Estimates, from a fitted model

Columns: ML-estimated band gap [eV]; ML-estimated high-frequency dielectric constant; ML-estimated Debye characteristic temperature [kelvin]
Sc2LiAgSe4 (I-42d): 1.55 7.3 233
Rb₃Sb₂Cl₉: 2.80 3.58 167
SrCeCuS₃: 1.89 5.9 283
BaVNO₂: 1.99 4.75 314
CuIn₀.₈Al₀.₂Se₂: 1.22 7.7 228
BaSrZnAs₂: 1.09 8.9 240
K₀.₂₅Tl₀.₇₅PO₃: 4.62 2.90 258
Cd₀.₂₆Zn₀.₇₄Te (I-42d): 2.00 7.2 205
TaInSCl6: 2.91 3.93 162
Sn₀.₉₈Sb₀.₀₂O₂ (P4₂/mnm): 3.82 3.96 552
RhV₃O₉ (P-1): 1.30 5.4 384
ScAs(CuO3)2: 2.96 3.67 422
Fe₇Bi₈Mo₃O₂₇: 1.52 5.6 283
Cs₂Zn₆Cd₃S₁₀: 3.09 4.69 246
K2PtN2: 1.11 5.7 236
Al₂S₀.₀₄O₂.₉₆: 8.06 3.04 966